Machine-learning estimates, not calculations

* Fm-3m Co(100) on Fd-3m Bi2Ir2O7(100): ML-predicted r2SCAN+rVV10 work of separation (WoS) 2 J/m2